# Output of a DFT surrogate for known or invented materials (not first-principles results)

junction between PbZr0.25Sn0.75O3 and SrZr0.25Hf0.75O3 on a (001) Sr0.5Pb0.5Hf0.75Ti0.25O3 substrate by an ML model of a dielectric-dependent hybrid+SOC (remark: this method failed a lab check) -> electron barrier from the first layer into the second 1.82 eV
junction between PbTiO3 and LaAl0.25Sc0.75O3 on a (001) SrTiO3 substrate by an ML model of a dielectric-dependent hybrid+SOC (remark: this method failed a lab check) -> electron barrier from the first layer into the second 2.85 eV
junction between KTa0.25Sb0.75O3 and YInO3 on a (001) GdScO3 substrate by an ML model of a dielectric-dependent hybrid+SOC (remark: this method failed a lab check) -> electron barrier from the first layer into the second 2.53 eV
SrSn0.25Ti0.75O3/KTa0.25Sb0.75O3 on Ba0.5Pb0.5Hf0.25Ti0.75O3(001) by an ML model of a dielectric-dependent hybrid+SOC (remark: this method failed a lab check) -> electron barrier from the first layer into the second -1.34 eV
junction between BiScO3 and Ca0.5Pb0.5SnO3 on a (001) BaTiO3 substrate by an ML model of a dielectric-dependent hybrid+SOC (remark: this method failed a lab check) -> electron barrier from the first layer into the second -0.25 eV
junction between β-AlGaO3 and β-Al0.75In0.25GaO3 on a (001) β-Al0.75Ga1.25O3 substrate by an ML model of a dielectric-dependent hybrid+SOC (remark: this method failed a lab check) -> electron barrier from the first layer into the second -0.55 eV
β-AlGaO3/β-AlIn0.25Ga0.75O3 on β-Al1.25In0.5Ga0.25O3(−201) by an ML model of a dielectric-dependent hybrid+SOC (remark: this method failed a lab check) -> electron barrier from the first layer into the second -0.15 eV
junction between β-Al0.75In0.5Ga0.75O3 and β-Al1.5In0.25Ga0.25O3 on a (010) β-Al1.25Ga0.75O3 substrate by an ML model of a dielectric-dependent hybrid+SOC (remark: this method failed a lab check) -> electron barrier from the first layer into the second 1.16 eV